Estimates, from a fitted model

Each compound, then its ML-estimated maximum zone-centre phonon frequency [cm^-1]
orthorhombic Nd2PBr3 (Pbcn, #60) 257
Rb2LiGaC6N6 2080
NbCdSi 390
BaCeF6 517
AgIn0.94Ga0.06Te2 183
Hg0.91Zn0.09Te 163
RbSr2ReTe2O10 895
Al2FeS4 510